Estimated by a model fitted to DFT

estimated HSE06 run on α-quartz GeO2, interstitial hydrogen paired with an extra, interstitial nickel atom finished: equilibrium binding energy at mid-gap = 0.28 eV
ML-estimated HSE06 run on α-quartz SiO2, one Nb atom in place of a host Si atom in the first coordination shell of a single N atom replacing O (remark: shallow levels aren't counted) finished: ε(-1/-2) − E_V = 7.22 eV
ML-HSE06 run on InGaZnO4 in P2/m, first-neighbour pair formed by La substituting for Ga and an extra F atom between lattice sites, an ordered alloy finished: fixed-charge binding energy (q = -1) = 0.69 eV
estimated HSE06 run on wurtzite AlN, nearest-neighbor pair of a vacancy on the Al site and a Se_N substitution finished: binding energy of the complex formed via Se_N(+1) + v_Al(-3) → Se_N–v_Al(-2) = 3.45 eV